Please note that all values here are machine-learned estimates of the indicated method's results, not actual calculations or measurements. Some random noise has been added.

Estimated segregation energy (energy change on moving the dopant from inside the semiconductor to its most stable interface site) for a single Zn atom replacing Ge at the interface between Yb and Ge(111) (remark: an idealized interface) (ML-predicted r2SCAN): -0.9 eV.
We report the ML-predicted r2SCAN dopant segregation energy (best interface site relative to the semiconductor interior, negative if the interface is preferred) for interstitial B at an interface site in the ReSi/Si(111) stack (remark: an idealized interface) as -3.1 eV.
We report the ML-predicted r2SCAN best-site segregation energy (interface minus semiconductor interior) for Bi at a site normally held by Si at the plane of contact between LaGe and SiGe(110) (remark: an idealized interface) as -1.2 eV.
This section concerns Al substituting for Si at the interface between Ca5Ge3 (relaxed from COD 1525750) and SiGe(110) (remark: an idealized interface), whose interfacial segregation energy in ML-predicted r2SCAN is -1.0 eV.
[ML-predicted r2SCAN] The segregation energy (energy change on moving the dopant from inside the semiconductor to its most stable interface site) for the Ru interstitial at the interface of Ge(001) with an overlayer of amorphous Lu2O3 (remark: an idealized interface; a learned potential made the glass) is -0.31 eV.
The ML-predicted r2SCAN data give the interface segregation energy for Bi on a host lattice site placed at the TaNi2Ga-on-Si(110) interface (remark: an idealized interface) as about -0.9 eV.
Note that the ML-predicted r2SCAN interface segregation energy (referenced to the dopant inside the semiconductor, negative if the best interface site attracts it) for a substitutional Be atom at the interface between ZrIr2 and Si(001) (remark: an idealized interface) is about -1.7 eV.
ML-predicted r2SCAN predicts the interface segregation energy (referenced to the dopant inside the semiconductor, negative if the best interface site attracts it) for the VSi2/Ge(110) interface with an extra Na atom between lattice sites (remark: an idealized interface) to be -1.7 eV.
If ML-predicted r2SCAN is used for a single B interstitial at the junction of Ni2P (relaxed from COD 1537576) and Ge(001) (remark: an idealized interface), the resulting interface segregation energy (lowest-energy interface site minus semiconductor bulk site) is about -3.01 eV.
Within the ML-predicted r2SCAN approximation, the bulk-to-interface transfer energy (dopant energy at the best interface site minus that in the semiconductor) for In at a site normally held by Si at the interface between Zr5Ge3 and Si(001) (remark: an idealized interface) takes the value -2.3 eV.
Note that the ML-predicted r2SCAN segregation energy for Sb on a host lattice site at the Si(001) face beneath a layer of BeAu (remark: an idealized interface) is about -1.2 eV.
Note that the ML-predicted r2SCAN best-site segregation energy for an interface between amorphous Ta0.7La0.3O2.2 and Si(001) containing interstitial Au (remark: an idealized interface; a learned potential made the glass) is -0.9 eV.
Within ML-predicted r2SCAN, the bulk-to-interface transfer energy (dopant energy at the best interface site minus that in the semiconductor) for a substitutional Al atom located at the Si(001)/Co (hcp) boundary (remark: an idealized interface) comes to -1.58 eV.
Property: segregation energy (best interface site versus semiconductor bulk, negative values favour pile-up); system: an extra Mo atom between lattice sites at the buried interface of Hf3Si2-covered Si(001) (remark: an idealized interface); ML-predicted r2SCAN value: about -2.3 eV.
Going by ML-predicted r2SCAN, the segregation energy (best interface site versus semiconductor bulk, negative values favour pile-up) for amorphous Al0.6Ti0.4O1.7 on Si(001) with an extra F atom between lattice sites at the interface (remark: an idealized interface; a learned potential made the glass) should be about -2.6 eV.
Going by ML-predicted r2SCAN, the best-site segregation energy for the Mn_i defect sitting between the Lu film and the Si(111) surface (remark: an idealized interface) should be about -2.6 eV.
